Estimates from a network trained on simulations for known or invented materials (not first-principles results):

NaCu3S3 in P-31m, #162, (2-1-11) face by ML-RPBE => ΔE_O (RPBE) 1.62 eV
Pd4Pt7Cu in P-3m1, (10-12) surface by ML-RPBE => ΔE_N (RPBE) 0.27 eV
trigonal Ti2C in R-3m, #166, (0001) face by an ML model of the study of adsorption in HSE06 (starting from r2SCAN's structures) => HSE06 adsorption energy of O -3.42 eV
Hf2TiSn2 in P4/mbm, #127, (2 1 1) face by ML-RPBE => CO adsorption energy (RPBE) -2.48 eV
ScHf3Zr3 in P6_3/m, #176, (11-24) face by ML-RPBE => ΔE_H (RPBE) -0.96 eV
CBi2 in Fmmm, #69, (1 1 1) face by ML-r2SCAN meta-GGA => adsorption energy E_ads of O at the r2SCAN level 0.72 eV
Ca6Be3As2P4 in Ibam, #72, (0 1 0) face by an ML model of the study of adsorption in HSE06+D4 (starting from r2SCAN's structures) => O adsorption energy (HSE06+D4) 0.02 eV
Ni3Cu in I4/mmm, #139, (1 1 2) face by ML-RPBE => OH adsorption energy (RPBE) 0.04 eV
Nd5NS4 in C2/m, #12, (3 1 -2) face by an ML model of the study of adsorption in HSE06 (starting from r2SCAN's structures) => HSE06 adsorption energy of S -1.99 eV
Mn8Ir2PdPtRh4 in Imma, #74, (1 1 0) face by ML-RPBE => ΔE_S (RPBE) -1.97 eV
ordered Ga0.6In0.4 in P6_3/mmc, #194, (0001) face by ML-r2SCAN meta-GGA => adsorption energy E_ads of S at the r2SCAN level -0.54 eV
Ca2Ta2In in P4_2/mnm, #136, (1 0 1) face by ML-RPBE => ΔE_H (RPBE) -0.75 eV
Na2HgSnSe4 in I-42m, (101) surface by an ML model of the study of adsorption in HSE06+D4 (starting from r2SCAN+rVV10's structures) => HSE06-D4 adsorption energy of CO -0.34 eV
AgMgSeI in Pca2_1, #29, (0 1 0) face by an ML model of the study of adsorption in HSE06 (starting from r2SCAN's structures) => HSE06 adsorption energy of S 0.89 eV
CaBi2O4 in Pnma, (101) surface by ML-RPBE => ΔE_O (RPBE) 2.29 eV
P2V3O12 in Pbcn, #60, (1 0 1) face by ML-RPBE => ΔE_C (RPBE) 3.53 eV
Dy2Ni3Si5 in Ibam, #72, (1 1 2) face by ML-r2SCAN meta-GGA => CO adsorption energy (r2SCAN) -1.66 eV
WPtP in Pnma, #62, (2 1 0) face by ML-RPBE => ΔE_N (RPBE) -0.64 eV
Sc3Au2Ga3 in Cmcm, #63, (0 2 3) face by an ML model of the study of adsorption in HSE06 (starting from r2SCAN's structures) => ΔE_ads(CO) at the HSE06 level -1.47 eV
NiAlVO4 in Imma, #74, (2 1 1) face by ML-r2SCAN meta-GGA => adsorption energy E_ads of C at the r2SCAN level 3.39 eV
BNaCN in R3m, #160, (01-18) face by ML-RPBE => ΔE_N (RPBE) 0.93 eV
ZrTiMn2 in P4/mmm, (103) surface by ML-RPBE => ΔE_H (RPBE) -0.69 eV
La4Y4Ga7Si4C in C2/m, #12, (3 1 1) face by ML-RPBE => ΔE_H (RPBE) -0.63 eV
InAg in P6_3/mcm, #193, (10-12) face by an ML model of the study of adsorption in HSE06+D4 (starting from r2SCAN+rVV10's structures) => HSE06-D4 adsorption energy of CO -0.28 eV